ML estimates for real and hypothetical materials (not simulated directly).

At the ML-r²SCAN+rVV10 level, the monolayer ZrSe2/TiSe2 interface shows an unrelaxed W_sep of 0.25 J m⁻².

At the ML-r²SCAN, quasi-harmonic to first order level, NiCu6MnSb3 (space group P3m1, No. 156) shows an average linear CTE at 300 K (r2SCAN) of 19.5 10⁻⁶/K.